Q: What does ML-r2SCAN give for the (112) surface of intermetallic Ba5In3 [No. 140]?
A: The work function is 2.20 eV.

Task: estimate the ML-r2SCAN result for a crystalline ZnRu gate on HfO2, with 4.5 interfacial O atoms per nm² (remark: a learned potential made the glass).
Answer: unrelaxed work of separation 2.34 J/m²

Task: estimate the ML-HSE06 result for gallium scandium oxide (GaSc3O6) [No. 44].
Answer: predicted band gap 5.32 eV

Q: What does ML-r2SCAN give for HfPt8Ga3 [Immm]?
A: The predicted band gap is 0.00 eV.

Q: What does ML-r2SCAN give for thallium gallium aluminum sulfide (TlGaAl2S5) [No. 33]?
A: The formation energy is -1.06 eV/atom.

Q: What does ML-r2SCAN give for CI3LiN2Sr2 [No. 227] (T = 300 K)?
A: The isotopically pure lattice thermal conductivity is 0.73 W/(m K).

Task: estimate the ML-r²SCAN with HSE06 band edges result for Mn_Cd in magnesium cadmium zinc sulfide (MgCdZn2S4) [No. 115] (remark: further charges may be stable).
Answer: transition level above valence band (+1/0) 0.27 eV

Task: estimate the ML-r2SCAN result for AsLa3O3 [No. 12].
Answer: bulk modulus 83 GPa

Q: What does ML-r2SCAN give for intermetallic YHf3Mn24Co5 [No. 63]?
A: The predicted band gap is 0.00 eV.

Task: estimate the ML-r2SCAN result for rubidium copper platinum sulfide (Rb2Cu2PtS4) [No. 48].
Answer: bulk modulus 28.7 GPa

Task: estimate the ML-r²SCAN with HSE06 band edges result for the LaOs2/6H-SiC(000-1) interface (remark: this method failed a lab check).
Answer: electron barrier 1.35 eV

Task: estimate the ML model of the study of adsorption in HSE06+D4 (starting from r²SCAN+rVV10's structures) result for the (130) surface of intermetallic Mg4Ti2Ga6Pd3 [No. 65].
Answer: adsorption energy of H by HSE06+D4 -0.71 eV

Q: What does ML-r²SCAN+rVV10 give for cesium lithium bromide (CsLiBr2) [No. 129]?
A: The shear modulus is 7.9 GPa.

Q: What does ML-r²SCAN+D3 give for a-Se-La (16 at.% La, balance Se) (remark: a learned potential made the glass)?
A: The formation energy is -0.41 eV/atom.

Task: estimate the ML-r2SCAN result for AgAlOSe [No. 29].
Answer: predicted band gap 1.16 eV

Task: estimate the ML-r²SCAN+rVV10 with HSE06 band edges result for CdZnTe2(001) (P-4m2) [zincblende (100)] covered by Ni(100) (Fm-3m) (remark: this method failed a lab check).
Answer: electron barrier 0.91 eV